At the ML-r2SCAN+SOC level, C$_{18}$H$_{14}$O (#4) shows a r2SCAN band gap with spin-orbit coupling of 2.58 eV.
At the ML-r2SCAN+SOC level, BaO$_{6}$Pa$_{2}$ (#162) shows a r2SCAN band gap with spin-orbit coupling of 3.57 eV.
According to ML-r2SCAN+SOC, BiGe$_{8}$Rb$_{14}$S$_{32}$ (#5) has a r2SCAN band gap with spin-orbit coupling of 1.61 eV.
At the ML-r2SCAN+SOC level, CrN$_{6}$Si$_{3}$ (#36) shows a r2SCAN band gap with spin-orbit coupling of 1.00 eV.
According to ML-r2SCAN+SOC, ordered K$_{2}$AgSb$_{0.5}$As$_{0.5}$ (#38) has a r2SCAN band gap with spin-orbit coupling of 1.44 eV.
According to ML-r2SCAN+SOC, MgGa2S4 (R-3m) has a r2SCAN band gap with spin-orbit coupling of 1.69 eV.
At the ML-r2SCAN+SOC level, AsO$_{24}$P$_{6}$Sb$_{3}$ (#146) shows a r2SCAN band gap with spin-orbit coupling of 2.66 eV.
At the ML-r2SCAN+SOC level, NaClO4 (Pnma) shows a r2SCAN band gap with spin-orbit coupling of 6.78 eV.
According to ML-r2SCAN+SOC, BaSr2SnS4 (Imma) has a r2SCAN band gap with spin-orbit coupling of 2.28 eV.
According to ML-r2SCAN+SOC, Mg$_{2}$O$_{6}$Se$_{2}$Si$_{3}$ (#47) has a r2SCAN band gap with spin-orbit coupling of 3.64 eV.
According to ML-r2SCAN+SOC, F$_{8}$SZn$_{2}$ (#12) has a r2SCAN band gap with spin-orbit coupling of 3.60 eV.
According to ML-r2SCAN+SOC, Ca$_{2}$O$_{7}$U$_{2}$ (#33) has a r2SCAN band gap with spin-orbit coupling of 1.13 eV.
According to ML-r2SCAN+SOC, Si12H12CdI2N6 (P-4m2) has a r2SCAN band gap with spin-orbit coupling of 1.97 eV.
According to ML-r2SCAN+SOC, FrV2SbO8 (Pnma) has a r2SCAN band gap with spin-orbit coupling of 3.36 eV.
At the ML-r2SCAN+SOC level, wadeite-type potassium tetrasilicate shows a r2SCAN band gap with spin-orbit coupling of 5.66 eV.
At the ML-r2SCAN+SOC level, Br$_{3}$CsHg (#152) shows a r2SCAN band gap with spin-orbit coupling of 1.42 eV.